ML-r2SCAN predicts that trigonal BaSr7HgAs3O17 (space group P-3) has a mass per unit volume of 5.43 g/cc.
ML-r2SCAN+U predicts that triclinic ZnNiO(AsO4) (space group P1) has a mass per unit volume of 4.87 g/cc.
ML-r2SCAN predicts that rhombohedral thallium gadolinium antimonide (Tl4GdSb2) (space group R-3m) has a mass per unit volume of 8.96 g/cc.
ML-r2SCAN+rVV10 predicts that Mn2SnBr6 (space group P21/c) has a mass per unit volume of 4.51 g/cc.